Task: estimate the ML-r2SCAN meta-GGA result for CaMgAsF (P4/nmm) (at 300 K).
Answer: lattice thermal conductivity (c) 2.49 W/(m K)

Q: What does ML-r2SCAN meta-GGA give for monoclinic CaNiO3PScSr (Pm)?
A: The width of hyperbolic range is 0.864 eV.

Task: estimate the ML-r²SCAN and HSE06 result for monoclinic AuMn2O6 (gold manganese oxide) (C2/c).
Answer: birefringence 0.766

Q: What does ML-r²SCAN with HSE06 band edges give for ScCu2Ga on AlN(0001) (remark: this method failed a lab check)?
A: The hole barrier is 2.92 eV.

Task: estimate the ML-r²SCAN+rVV10 result for tetragonal RaYBi intermetallic (I4/mmm).
Answer: hydrostatic bulk modulus 31 GPa

Task: estimate the ML-r²SCAN+rVV10 and r²SCAN result for monoclinic F8Ge2Si (Pm).
Answer: hole Frohlich coupling 11.7

Q: What does ML-r2SCAN meta-GGA give for tetragonal Cu3STe3V (I4mm)?
A: The cohesive energy is 3.61 eV/atom.

Task: estimate the ML-r²SCAN+U result for trigonal AsBaO6Sb (P-31c).
Answer: hole density of states mass 12.0 m_e